Estimates, from a fitted model

# ML-estimated highest optical mode frequency [cm⁻¹]; ML-estimated Debye temperature [K]; ML-estimated formation enthalpy [eV/atom]; ML-estimated bulk modulus K [GPa]; ML-estimated melting point [K]
PrHC11N16: 2922, 328, 0.17, 24.2, 689
Zn0.4Ni0.6O: 512, 544, -1.46, 185, 1946
La1 S6 Tm3: 339, 279, -2.37, 77, 1897
P2 S7 Zn2: 601, 252, -0.54, 25.6, 895
Zn2FeF6: 519, 416, -2.59, 103, 1201
Er0.05Lu0.95AsO4: 907, 426, -2.69, 153, 1955
F5 N1: 1562, 170, -0.68, 5.7, 108
K2NaSc0.99Sn0.01F6: 530, 398, -3.60, 41.3, 1217
LaSb3(BTe3)4: 657, 160, -0.22, 26.6, 917
Cl1 Cu1 Sn2: 218, 195, -0.39, 45.2, 597
Al1.95Y0.05O3: 851, 950, -3.50, 232, 2098
Cr1 O6 Pd1 Sr1: 778, 370, -1.73, 87, 1321
Na4Cd(KH2)6: 928, 330, -0.25, 17.1, 698
Be1 F4 Sr1: 776, 384, -3.95, 59, 1091
Rb2YCl6: 297, 168, -2.33, 13.9, 901
Zn0.982Cr2.006Al0.004S0.2O3.8: 678, 559, -2.24, 195, 2269